# Properties predicted by machine learning for known or invented materials (not calculations)

According to ML-r2SCAN with HSE06's shift, amorphous aluminum silicon lanthanum oxynitride (Si/(Al+Si+La) = 0.25, La/(Al+Si+La) = 0.14, N/(N+O) = 0.5) (remark: a learned potential made the glass; this method failed a lab check) has a predicted Tauc band gap of 4.6 eV. According to ML-r2SCAN with HSE06's shift, a-Ti0.48Ta0.28Al0.24O2.02 (remark: a learned potential made the glass; this method failed a lab check) has a predicted Tauc band gap of 4.2 eV.